Estimated by a model fitted to DFT

Formula, Method, Remark, Result
Pm3̄m YAg(110) on top of F4̄3m GaSb(110), ML-r2SCAN+rVV10, this method failed a lab check: work of separation, ideal work of separation (W_sep) 1.91 J m-2
CuPd(110) in contact with Ti₂N(101), ML-r2SCAN+rVV10, "this method has passed no lab check, and failed one on pairs that react", separation work 3.47 J m-2
P3̄1m Ta₂N(0001) on top of Pnma BaCO₃(100), ML-r2SCAN+rVV10, this method failed a lab check: work of separation, ideal work of separation (W_sep) 1.45 J m-2
Fd3̄m Bi₂Ir₂O₇(100) on top of Pna2₁ CdP₂(100), ML-r2SCAN+rVV10, this method failed a lab check: work of separation, ideal work of separation (W_sep) 1.43 J m-2